Surrogate-model predictions

estimated HSE06 gives sodium in place of one hafnium atom paired with an extra, interstitial nitrogen atom in polar orthorhombic HfO2 (remark: shallow levels aren't counted) a transition level above valence band (0/-1) of 1.96 eV.